Learned estimates of DFT results for materials that may not exist.

According to ML-DFT-r2SCAN, a stack with a mixed oxide of protactinium (75%) and gadolinium (25%) between amorphous SiO2 and amorphous HfO2 (remark: a learned potential made the glass; this method failed a lab check; the HfO2 is largely crystalline) has a Vth change of -0.191 V.
At the ML-DFT-r2SCAN level, a stack with a mixed oxide of gadolinium (50%) and vanadium (50%) between amorphous SiO2 and amorphous HfO2 (remark: a learned potential made the glass; this method failed a lab check; the HfO2 is largely crystalline) shows a Vth change of -0.259 V.